A fitted model's guesses (not first-principles results):

W2O2(SiO4)(Si2O7) in R-3m, #166; ML-r²SCAN+U; hole effective mass 4.3 m_e
K2Ba6CrTi4Os3O24 in R-3m, #166; ML-r²SCAN+U; formation energy per atom -2.72 eV per atom
La8SiNi4Sn3N4 in P-1; ML-r²SCAN; bulk modulus B0 80 GPa
MgCN2 in P6_3/mmc, #194, V_N defect; ML-r²SCAN with HSE06 band edges (remark: further charges may be stable); acceptor ionization energy (1-/0) 4.38 eV
Ti16Nb8Cu28RhAu21 in P-1, #2; ML-r²SCAN; predicted Eg 0.00 eV
MgV2FeIr6W4 in Cmc2_1, #36; ML-r²SCAN; predicted Eg 0.00 eV
SiSnO4 in Cmmm, #65, Al_Sn defect; an ML model of the study of a defect (r²SCAN, against HSE06's band edges, with one trapped carrier's self-interaction removed) (remark: further charges may be stable); defect formation energy at mid-gap under the most favorable growth conditions 0.22 eV
amorphous Si-Ti-O (cation ratio Si:Ti = 89:11); an ML model of a learned potential; dens. 2.23 g/cc
Ti3Mo2OsP3 in Pnma, #62, (011) surface plane; ML-r²SCAN+rVV10; electron work function 4.10 eV
amorphous HfTiLuON (19.2 at.% Hf, 13.4 at.% Ti, 1.7 at.% Lu, 61.8 at.% O and 3.9 at.% N); ML-r²SCAN+rVV10 (remark: a learned potential made the glass); dens. 7.54 g/cc
SrWO4 in I41/a; ML-r²SCAN; predicted Eg 5.04 eV
SrAg2Pt5 in Immm, #71, (103) surface plane; ML-RPBE; RPBE adsorption energy of OOH 3.18 eV
Ca4MgTi2CdO10 in P-1; ML-HSE06; predicted Eg 4.35 eV
Y2InN in P6_3/mmc, #194; ML-PBEsol; predicted Eg 0.00 eV
amorphous silicon tellurium aluminum oxide (Si0.79Te0.12Al0.09O1.955); ML-r²SCAN+rVV10 (remark: a learned potential made the glass); dens. 2.68 g/cc
CdSiN2 in Pna2_1, #33, Rh_Si defect; an ML model of the study of a defect (r²SCAN, against HSE06's band edges) (remark: further charges may be stable); defect formation energy at mid-gap under the most favorable growth conditions 5.25 eV
film of lanthanum monoselenide (100) on Ag5SbS4(110), fit 2; ML-r²SCAN+rVV10 (remark: this method failed a lab check); work of interfacial separation 1.37 J m⁻²
monolayer zirconium trisulfide on a Ti3C2Cl2 electrode; ML-r²SCAN+rVV10 with HSE06 band edges (remark: this method failed a lab check); φBn 0.18 eV
amorphous magnesium calcium oxide (Mg0.51Ca0.49O); ML-r²SCAN+rVV10 (remark: a learned potential made the glass); dens. 2.91 g/cc
monolayer SnS2 on TaS2; ML-r²SCAN+rVV10; unrelaxed work of adhesion 0.24 J m⁻²
LuIr2(110)/cubic germanium telluride (111) stack, fit 2; ML-r²SCAN+rVV10 with HSE06 band edges (remark: this method failed a lab check); φBn 0.29 eV
Na2CaTa2O7 in P-1, #2; ML-r²SCAN; average electron effective mass 0.66 m_e
YOF in P4/nmm, #129, Co_i defect; an ML model of the study of a defect (r²SCAN+rVV10, against HSE06's band edges) (remark: further charges may be stable); defect formation energy at mid-gap under the most favorable growth conditions 3.68 eV
iridium(110)/yttrium disilicate (010) stack; ML-r²SCAN+rVV10 with HSE06 band edges (remark: this method failed a lab check); φBn 2.98 eV